Estimated by a model fitted to DFT

We ran estimated r²SCAN+rVV10 on a film of α-Pt2Si(101) on cubic LaNi2(110) and found that its work of separation is 3.4 J/m².
We ran estimated r²SCAN+rVV10 on a film of tetragonal Hf3Te2(001) on hexagonal Tc(10-10) and found that its work of separation is 1.6 J/m².
When a film of body-centered tetragonal In(101) on tetragonal Cu2CdGeSe4(001) is calculated with estimated r²SCAN+rVV10 (remark: this method failed a lab check: work of separation), the work of separation is 0.6 J/m².
When Ta2O5(111) covered by Sn(100) is calculated with estimated r²SCAN+rVV10 (remark: this method failed a lab check: a work of adhesion's change between two substrates), the work of separation is 0.5 J/m².
We ran estimated r²SCAN+rVV10 on a film of perovskite GdScO3(100) on cubic SnTe(110) and found that its work of separation is 0.5 J/m².
When a film of cubic HfW2(111) on hexagonal TaSi2(10-10) is calculated with estimated r²SCAN+rVV10, the work of separation is 5 J/m².
We ran estimated r²SCAN+rVV10 on I4/mmm In(110) on Fm-3m Mg2Si(110) (remark: this method failed a lab check: work of separation) and found that its work of separation is 1 J/m².
When a film of cubic RhSi(100) on L21 Co2FeAl(111) is calculated with estimated r²SCAN+rVV10, the work of separation is 4 J/m².